Surrogate-model predictions

ML-predicted HSE06 hybrid DFT gives the complex formed by a niobium substitutional on indium and a phosphorus substitutional on gallium in GaInO4Zn [#10] (atomically ordered alloy) a binding energy (positive if they attract) (Fermi level at the valence band's top) of -0.83 eV.
surrogate HSE06 hybrid DFT predicts that the complex formed by a hafnium substitutional on titanium and a selenium substitutional on oxygen in tetragonal O3SrTi [#140] (remark: shallow levels aren't counted) has a transition level above valence band (+4/+2) of 0.89 eV.